Estimated by a model fitted to DFT

surrogate r2SCAN+rVV10 predicts that Fm-3m TiC(100) on P63/mmc PtSn(10-10) has a work of interfacial separation of 1.36 J/m2.